Properties predicted by machine learning (not simulated directly)

| Compound | Space group | Case | Theory | Remark | Result |
|---|---|---|---|---|---|
| ordered AlSb₀.₂₅As₀.₇₅ | #215 | iridium on the aluminum site | ML-HSE06 | further charges may be stable | transition level above valence band (+1/0) 0.44 eV |
| amorphous Hf79Ta18Zr3 oxide | - | - | ML-r²SCAN+rVV10 | a learned potential made the glass | formation energy -3.60 eV/atom |
| glassy Ga₈As₁₆Te₃₂Se₄₄ | - | - | ML-HSE06 | a learned potential made the glass | predicted gap without tail states 1.57 eV |
| crystalline MoTiC₂/ZrO₂, with 7 O/nm² at the interface | - | - | ML-r2SCAN | a learned potential made the glass; this method failed a lab check | effective work function 4.15 eV |
| Cu₂Sb/6H-SiC(0001) | - | - | ML-r²SCAN with HSE06 band edges | this method failed a lab check | electron barrier 1.04 eV |
| Pd3Pb on GaP(001) | - | - | ML-r2SCAN | - | interface energy 0.40 J/m² |
| Y₂In₅Rh₂I₅ | #123 | Rh_Y + Y_Rh antisite pair, charge: 0 | ML-r2SCAN | - | energy to exchange two nearby atoms 3.55 eV |
| Fm-3m LaP(100) on Pnma SrZrO3(010) | - | - | ML-r²SCAN+rVV10 with HSE06 band edges | - | valence offset (film less substrate) 3.57 eV |